Values estimated by a neural network for known or invented materials (not calculations).

ML-HSE06+SOC gives the interface of SiGe (Ge content 25%) with ZnSTe (Te content 37.5%), pseudomorphic on GaAs(110) (remark: this method failed a lab check) a hole barrier from the first layer into the second of 0.7 eV.

ML-r2SCAN predicts that amorphous 48.6TeO2–40.9ZnO–10.5Al2O3 (mol%) (remark: a learned potential made the glass) has a static dielectric constant of 14.

ML-r2SCAN gives tetragonal Al1 S1 Se1 Tl1 (P-4m2) an electronic permittivity by r2SCAN of 6.7.

ML-HSE06 gives monoclinic calcium gallium oxide CaGa4O7 (C2/c) a predicted band gap of 4.5 eV.